{"compound": "BeMn3O7", "space_group": "R-3, No. 148", "method": "ML-r²SCAN+U", "hole effective mass [m_0]": 7}